Surrogate-model predictions

Within surrogate r2SCAN+rVV10, Pm-3m ZrRh3 (100) on R-3m CuGaO2 (01-12) (remark: this method failed a lab check: work of separation) is found to have a work of separation of 2 J/m².

Imm2 Cu2GeTe3 (010) on I4/mcm CuAl2 (211) was studied in surrogate r2SCAN+rVV10, where its work of separation equals 1.1 J/m².

Within surrogate r2SCAN+rVV10, Fm-3m Ir(100) on P63/mmc Ru(10-10) is found to have a work of separation of 6.3 J/m².

P3_121 BaZnO2 (10-10) on P2_12_12_1 BaGeO3 (001) was studied in surrogate r2SCAN+rVV10, where its work of separation equals 1.1 J/m².

Within surrogate r2SCAN+rVV10, P-6m2 WC (10-10) on P6/mmm ThNi2 (10-11) is found to have a work of separation of 4.3 J/m².

Pm-3m LuMg(100) on Fd-3m LaNi2(100) was studied in surrogate r2SCAN+rVV10, where its work of separation equals 3 J/m².

Within surrogate r2SCAN+rVV10, Aem2 Ta3S2(010) on Fd-3m NdPt2(110) is found to have a work of separation of 1.6 J/m².

Within surrogate r2SCAN+rVV10, P-3m1 SnS2(0001) on P63mc AlN(0001)A is found to have a work of separation of 1 J/m².

Pnma PtGe (101) on I4/mmm La2BiO2 (101) was studied in surrogate r2SCAN+rVV10, where its work of separation equals 1.4 J/m².

Within surrogate r2SCAN+rVV10, I4/mmm K2MgH4(001) on Fd-3m Si(100) is found to have a work of separation of 1.1 J/m².

Within surrogate r2SCAN+rVV10, P21/c Co2Al9(001) on P4/nmm SnO(001) (remark: this method failed a lab check: work of separation) is found to have a work of separation of 0.9 J/m².

Within surrogate r2SCAN+rVV10, P4/mcc TaTe4 (110) on P4/mbm Ta3B2 (100) is found to have a work of separation of 2.6 J/m².

F-43m AlSb(110) on I-42d AgAlTe2(101) was studied in surrogate r2SCAN+rVV10, where its work of separation equals 0.6 J/m².

P6_3/mmc Co (10-10) on Cmcm SrSn (001) was studied in surrogate r2SCAN+rVV10, where its work of separation equals 1.8 J/m².

Within surrogate r2SCAN+rVV10, Pm-3m ScAl3 (110) on Pm-3m ScPt3 (110) is found to have a work of separation of 5.7 J/m².

Within surrogate r2SCAN+rVV10, Fm-3m TbTe (100) on Im-3m Na (110) is found to have a work of separation of 0.5 J/m².

Within surrogate r2SCAN+rVV10, Cmcm ScGe2 (010) on Pnnm PtGe2 (010) is found to have a work of separation of 2.3 J/m².

F-43m CdSe(100) on Fm-3m NiO(100) was studied in surrogate r2SCAN+rVV10, where its work of separation equals 0.9 J/m².

I4_1/a SrWO4 (101) on I4_1/amd NbBO4 (110) was studied in surrogate r2SCAN+rVV10, where its work of separation equals 0.3 J/m².

Within surrogate r2SCAN+rVV10, Fm-3m YPo (100) on Fd-3m Y2Ti2O7 (100) (remark: this method failed a lab check: work of separation) is found to have a work of separation of 1.2 J/m².

Within surrogate r2SCAN+rVV10, Im-3m W (111) on P6_3mc CdSe (0001)A (remark: this method failed a lab check: work of separation) is found to have a work of separation of 2.2 J/m².

R-3m HgIn (11-20) on P2_1/m V2O5 (001) was studied in surrogate r2SCAN+rVV10 (remark: this method failed a lab check: work of separation), where its work of separation equals 1 J/m².

Fm-3m NiSi2 (111) on I4_1md TaP (101) was studied in surrogate r2SCAN+rVV10, where its work of separation equals 2.4 J/m².

Within surrogate r2SCAN+rVV10, Im-3m K (110) on Pm-3m Na3OCl (110) (remark: this method failed a lab check: work of separation) is found to have a work of separation of 0.4 J/m².